A fitted model's guesses for possibly hypothetical materials

Hf2BeB3(10-12) (P6/mmm)
functional: ML-r2SCAN meta-GGA
surface formation energy: 3.21 J/m²

NaLaRu2O6 (Pmn21), (010) surface
functional: ML-r2SCAN meta-GGA
surface formation energy: 1.30 J/m²

Li3SnCl7(22-1) (Cm)
functional: ML-r2SCAN+rVV10
surface formation energy: 0.23 J/m²

Pd4Ag7Au(010) (P-1)
functional: ML-r2SCAN+rVV10
surface formation energy: 1.48 J/m²

ZnSnAsP(001) (Cc)
functional: ML-r2SCAN meta-GGA
surface formation energy: 0.77 J/m²

Ca4MgSi2Te3O18(10-1) (P2_1/c)
functional: ML-r2SCAN meta-GGA
surface formation energy: 1.11 J/m²

Ag4Ge2Al3 (Amm2), (111) surface
functional: ML-r2SCAN meta-GGA
surface formation energy: 0.68 J/m²

Y17Al12(100) (I-43m)
functional: ML-GGA-PBEsol
surface formation energy: 1.28 J/m²

PbTiS3(21-30) (P6_3cm)
functional: ML-r2SCAN meta-GGA
surface formation energy: 0.27 J/m²

LuCoSi(201) (Pnma)
functional: ML-r2SCAN meta-GGA
surface formation energy: 1.79 J/m²

Zn3Si2Ag2Mo5(111) (I-4m2)
functional: ML-r2SCAN meta-GGA
surface formation energy: 1.84 J/m²

HfTiMoPt(311) (F-43m)
functional: ML-GGA-PBEsol
surface formation energy: 2.65 J/m²

Ti2Fe3Si(0001) (P6_3/mmc)
functional: ML-r2SCAN meta-GGA
surface formation energy: 2.69 J/m²

DyIr2Be2(103) (P4/nmm)
functional: ML-r2SCAN meta-GGA
surface formation energy: 1.92 J/m²

YHfBi(10-10) (P6_3/mmc)
functional: ML-GGA-PBEsol
surface formation energy: 0.98 J/m²

GaH2(BH4) (C2/c), (010) surface
functional: ML-r2SCAN+rVV10
surface formation energy: 0.09 J/m²